* KP (100) (P21/c, #14): ML-r²SCAN ionization potential (IP) 1.93 eV
* Ga24Ge5O46(TiO2) (P2/m, #10), (101) surface: ML-r²SCAN ionization potential (IP) 8.15 eV
* CaGd9CrO14 (R-3m), (10-14) surface: ML-r²SCAN ionization potential (IP) 2.83 eV
* ScGaO3 (011) (Cmcm, #63): ML-r²SCAN ionization potential (IP) 7.24 eV
* MgCa4Ge2N6 (11-2) (C2/m, #12): ML-r²SCAN ionization potential (IP) 3.62 eV
* C10H10N2O (11-2) (P-1, #2): ML-r2SCAN+rVV10 ionization potential (IP) 5.44 eV
* TaSbO5 (011) (Cmce, #64): ML-r²SCAN ionization potential (IP) 7.34 eV
* AgZnBTe3 (Cm), (010) surface: ML-r²SCAN ionization potential (IP) 5.14 eV
* glaserite-type K3LuV2O8 (10-10): ML-r²SCAN ionization potential (IP) 5.78 eV
* Ca3MgGe5O14 (10-10) (P321, #150): ML-r²SCAN ionization potential (IP) 6.96 eV
* ZnV2O6 (101) (P-1, #2): ML-r2SCAN+U ionization potential (IP) 8.34 eV
* K2Ac2Ti3O10 (1-11) (P1, #1): ML-r²SCAN ionization potential (IP) 5.17 eV
* double perovskite Bi2FeCrO6 (2-1-13): ML-r2SCAN+rVV10 ionization potential (IP) 4.98 eV
* Bi2WO7 (01-1) (P-1, #2): ML-r2SCAN+rVV10 ionization potential (IP) 6.94 eV
* BeAlSiAs3 (C2), (100) surface: ML-r²SCAN ionization potential (IP) 5.36 eV
* HfNb4O8 (P63/mmc), (0001) surface: ML-r2SCAN+rVV10 ionization potential (IP) 3.49 eV
* Cs5KRb9Ag9As6P2 (10-1) (P-1, #2): ML-r2SCAN+rVV10 ionization potential (IP) 2.00 eV
* spinel ZnSc2Se4 (100): ML-r²SCAN ionization potential (IP) 5.86 eV
* La2TiN3H (013) (Immm, #71): ML-r²SCAN ionization potential (IP) 3.67 eV
* Cu2PbO4 (111) (Fddd, #70): ML-r²SCAN ionization potential (IP) 5.51 eV
* Cs2SiBiP3Au2 (112) (P-1, #2): ML-r²SCAN ionization potential (IP) 3.69 eV
* LiSr2B5O10 (P21/m), (10-1) surface: ML-r²SCAN ionization potential (IP) 5.77 eV
* Fr3CuO4 (P21/c), (100) surface: ML-r²SCAN ionization potential (IP) 2.95 eV
* SnGe3Se4 (Pmn21), (102) surface: ML-r²SCAN ionization potential (IP) 4.85 eV